Surrogate-model predictions

The F_C-S_C pair in cubic diamond (C) was studied in surrogate HSE06 (remark: shallow levels aren't counted), where its transition level above valence band (0/-1) equals 3.46 eV.

Be on Hf's site next to Sr on Hf's site in HfZrO4 (Pc) (an ordered alloy) was studied in ML-estimated HSE06 (remark: shallow levels aren't counted), where its E(-2/-4) − E_VBM equals 2.11 eV.

Within ML-estimated HSE06, a complex of Mg substituting for La and Sn at a La site in hexagonal La2O3 (remark: shallow levels aren't counted) is found to have a position of the -2/-4 level above the VBM of 4.93 eV.

Within surrogate HSE06, a nearest-neighbor pair of interstitial beryllium and a Se_As substitution in cubic GaAs (remark: shallow levels aren't counted) is found to have a ε(+3/+1) above the valence band maximum of 0.46 eV.

C substituting for O as a nearest neighbour of the N_O substitutional defect in β-Ga2O3 was studied in estimated HSE06 (remark: shallow levels aren't counted), where its ε(+3/+1) above the valence band maximum equals 2.63 eV.

An extra, interstitial Cu atom beside P replacing an O atom in monoclinic HfO2 (P21/c) was studied in estimated HSE06 (remark: shallow levels aren't counted), where its +4/+1 level, VBM-referenced equals 2.01 eV.

Within estimated HSE06, Ca on C's site next to Te on C's site in 3C-SiC (remark: shallow levels aren't counted) is found to have a transition level for +2/+1 relative to the VBM of 1.08 eV.

Within ML-estimated HSE06, the nearest-neighbour pair of a single La atom replacing Al and interstitial Na in corundum (Al2O3) (remark: shallow levels aren't counted) is found to have a E(+1/-1) − E_VBM of 7.43 eV.

Within surrogate HSE06, a nearest-neighbor pair of a vacancy on the nitrogen site and a nitrogen vacancy in wurtzite AlN (remark: shallow levels aren't counted) is found to have a transition level above valence band (-1/-2) of 5.06 eV.

Within ML-HSE06, the Be_Ga-Co_i complex in wurtzite GaN (P63mc) (remark: shallow levels aren't counted) is found to have a +2/+1 ionization level above the VBM of 0.64 eV.